Rough figures, taken from calculations and perturbed at random.

With approximate HSE, the transition level above valence band (+8/+4) for S on O's site next to Si on Hf's site in monoclinic HfO2 (P21/c) (remark: the host may rearrange around S_O–Si_Hf(+8); S_O–Si_Hf(+8) may not be converged; S_O–Si_Hf(+4) has rearranged away from the named sites; a level of S_O–Si_Hf may be missing) is about 0.77 eV.
Q: What is the approximate PBE0 transition level above valence band (-1/-2) for a Ca-on-Al substitution complexed with a N vacancy (Ca_Al–V_N) in aluminium nitride? A: about 5.42 eV.
The transition level above valence band (+1/0) for Al on Ge's site next to Hf on Ge's site in alpha-quartz GeO2 (P3121) (remark: the host may rearrange around Al_Ge–Hf_Ge(+1)), according to approximate PBE0, is -0.05 eV.
When a Se-on-P substitution complexed with a Sn-on-In substitution (Se_P–Sn_In) in indium monophosphide is treated with approximate r²SCAN, the transition level above valence band (+1/0) is about 0.8 eV.
Within the approximate HSE approximation, the transition level above valence band (+1/0) for Ga on Si's site next to Zr on Si's site in alpha-quartz SiO2 (P3221) (remark: the host may rearrange around Ga_Si–Zr_Si(+1)) takes the value about -0.14 eV.
Approximate PBE0 puts the transition level above valence band (+1/0) for a Ca-on-Y substitution complexed with a F-on-O substitution (Ca_Y–F_O) in cubic yttrium sesquioxide at 1.0 eV.
For substitutional Be complexed with substitutional S (Be_C–S_C) in diamond (carbon) (remark: at or just beyond a band edge in HSE06), the transition level above valence band (+1/0) expected from approximate HSE is 0.1 eV.
For a system consisting of an Al-on-Si substitution complexed with an Y-on-Zr substitution (Al_Si–Y_Zr) in zircon (ZrSiO₄), the approximate PBE0 transition level above valence band (-1/-2) is about 1.45 eV.
Approximate HSE transition level above valence band (-1/-2) for an Al-on-Si substitution complexed with a C-on-N substitution (Al_Si–C_N) in beta-trisilicon tetranitride (P6₃/m): about 3.31 eV.
The approximate PBE0 prediction for the transition level above valence band (0/-1) of an Al-on-Hf substitution complexed with a Ti-on-Hf substitution (Al_Hf–Ti_Hf) in monoclinic hafnium(IV) oxide is about 1.14 eV.
The approximate HSE prediction for the transition level above valence band (-1/-3) of a Ba-on-Hf substitution complexed with a N-on-O substitution (Ba_Hf–N_O) in monoclinic hafnium(IV) oxide (P2₁/c) is about 3.0 eV.
According to approximate HSE, the transition level above valence band (-1/-2) for Sc on Hf's site next to Si on Hf's site in HfO2 (Pca21) equals 5.11 eV.
We consider an As-on-Si substitution complexed with a Mg-on-Si substitution (As_Si–Mg_Si) in alpha-quartz silicon(IV) oxide (P3₂21) (remark: the host may rearrange around As_Si–Mg_Si(+2); the host may rearrange around As_Si–Mg_Si(+1)), for which the approximate r²SCAN transition level above valence band (+2/+1) is -0.30 eV.
For the transition level above valence band (+2/0) of a S-on-O substitution (S_O) in m-hafnium(IV) oxide, approximate r²SCAN yields 0.7 eV.
Here the transition level above valence band (+3/+2) for C on Ga's site next to C on Ga's site in wurtzite GaN (P63mc) is given by approximate HSE as about -0.16 eV.
